Estimates from a network trained on simulations for materials that may not exist (not first-principles results)

According to ML-r2SCAN+rVV10 with HSE06 band edges, a film of cubic CaO(100) on cubic PbTiO<sub>3</sub>(100) has a valence band step from PbTiO<sub>3</sub> to CaO of -0.53 eV.

According to ML-r2SCAN+rVV10 with HSE06 band edges, I-42d AgGaTe2(110) on R-3m KNdTe2(10-11) (remark: 4f levels left out) has a valence band step from KNdTe<sub>2</sub> to AgGaTe<sub>2</sub> of 0.28 eV.